A fitted model's guesses

ML-r2SCAN+rVV10 predicts that melt-quenched amorphous Si$_{18.3}$La$_{11.8}$Al$_{3.2}$Hf$_{2.5}$O$_{64.2}$ (remark: a learned potential made the glass) has a density (d) of 4.40 g/cm3.
ML-r²SCAN gives a dilute Ga impurity in body-centered cubic Mo a solution energy referenced to the solute's elemental chemical potential of -0.22 eV.
ML-r2SCAN+rVV10 with HSE06 band edges predicts that a BaTe(100)/SiO$_2$(101) (P4$_1$2$_1$2) junction has a VBO (film relative to the substrate) of 3.58 eV.
ML-r²SCAN gives a WNi$_4$ contact on CdS(0001) an interface energy E$_{int}$ of 0.94 J m-2.